According to ML-r2SCAN+U+rVV10, Bi4CoAl7O18 [P2, no. 3] has a heat of formation of -2.56 eV/atom.

According to ML-r2SCAN, the (001) surface of Cd4Sb3As [P21] (from the bulk band edges) has an ionization energy of 4.57 eV.

According to ML-HSE06, VH12C3NO4 [P1, no. 1] has a predicted band gap Eg of 4.31 eV.

According to ML-r2SCAN with HSE06 band edges, zirconium on the scandium site in Cu2ScGaO4 [P-3m1, no. 164] (remark: further charges may be stable) has a trap level Et − Ev (+1/0) of 2.44 eV.

At the ML-r2SCAN level, Bi in the Ni matrix (T = 650 K) shows a ΔG_seg at grain boundaries of -1.15 eV.

According to ML-HSE06 + SOC, Cd0.3125Mg0.6875Se/Hg0.6875Mg0.3125S0.6875Se0.3125 on InP(001) (remark: this method failed a lab check) has a band offset VBM(Cd0.3125Mg0.6875Se) − VBM(Hg0.6875Mg0.3125S0.6875Se0.3125) of -0.37 eV.

According to ML-HSE06 + SOC, InAs0.5Sb0.5/GaAs on GaAs(001) (remark: this method failed a lab check) has a band offset VBM(InAs0.5Sb0.5) − VBM(GaAs) of 0.98 eV.

At the ML-r2SCAN level, the interface between ZrAl3 and ZnTe(001) shows a γ_int of 0.89 J m⁻².